Neither calculated nor measured, every value below is a machine-learned model's estimate of what the named method would find. Some random noise has been added.

The predicted pair binding energy for neutral pair from neutral constituents (energy released on pairing) for a pair made of a Ga atom occupying a Si lattice site and the Ag interstitial in zinc-blende Si0.5Ge0.5 (ordered alloy structure), using ML-predicted HSE, is about 1.3 eV.
If ML-predicted HSE is used for the dopant-decorated vacancy InZn3V in α-germanium (remark: all defects neutral), the resulting cumulative binding energy is 3.6 eV.
For the tantalum–copper complex (TaSi–CuGe) in zinc-blende SiGe (F-43m, compositionally ordered alloy), we find the ML-predicted HSE binding energy (neutral defects, energy cost of separating the pair) to be 1.7 eV.
In ML-predicted HSE, the binding energy for neutral pair from neutral constituents (positive if bound) associated with the lithium-ruthenium pair (Liᵢ–Ru_Si) in diamond cubic Si is about 1.5 eV.
We report the ML-predicted HSE incremental interstitial binding energy for the defect in diamond cubic Si (Fd-3m) made by adding one vanadium atom in an interstitial position to a vacant site bordered by four Al in substitutional positions (remark: all defects neutral) as 2.12 eV.
The ML-predicted HSE data give the interstitial trapping energy for interstitial Zr held at a vacant site bordered by four Ga in substitutional positions in diamond-cubic Ge (remark: all defects neutral) as 1.8 eV.
For gallium on the germanium site complexed with strontium on the silicon site in zincblende SiGe (F-43m, no. 216, an ordered alloy), the binding energy of the complex for neutral defects (isolated defects minus complex) at the ML-predicted HSE level of theory is 1.05 eV.
We consider diamond cubic silicon (Fd-3m, cubic) containing an extra Ta atom between lattice sites attached to a monovacancy with three Se substituted in its first shell, for which the ML-predicted HSE attachment energy (one extra neutral interstitial joining a neutral cluster, positive if bound) is 1.4 eV.
Within ML-predicted HSE, the capture energy (drop in energy on adding one neutral interstitial to the neutral cluster) for the Zr interstitial held at a dopant-vacancy complex of composition Ga2V in elemental silicon comes to 2.4 eV.
ML-predicted HSE Eb (neutral defects, energy released on pairing) for Zr incorporated on the Ge sublattice adjacent to La incorporated on the Si sublattice in zinc-blende SiGe (chemically ordered alloy): 2.53 eV.
If ML-predicted HSE is used for the S–Cr complex (S_{Ge}–Cr_{Si}) in zinc blende Si₀.₅Ge₀.₅ (No. 216, an ordered alloy), the resulting complex binding energy (positive if bound) for neutral pair from neutral constituents is 2.4 eV.
For the complex binding energy for neutral defects (energy released on pairing) for a Ge vacancy adjacent to Ge-site Br (V_Ge–Br_Ge) in zinc-blende Si0.5Ge0.5 (ordered alloy structure), the ML-predicted HSE value is 2.87 eV.
The ML-predicted HSE data give the association energy (neutral pair from neutral constituents, energy cost of separating the pair) for the copper–fluorine complex (Cu_Ge–F_Si) in zincblende Si₀.₅Ge₀.₅ (ordered alloy) as about 1.78 eV.
The predicted binding energy (positive if they attract) (between neutral defects) for a defect pair of Hf at the Ge position and Ta at the Si position (Hf_Ge–Ta_Si) in zincblende Si0.5Ge0.5 (an ordered alloy), using ML-predicted HSE, is about 2.2 eV.
Note on the vacancy-centred Ge2As2V cluster in silicon-I (remark: all defects neutral): total vacancy-dopant binding energy with ML-predicted HSE is 4.46 eV.
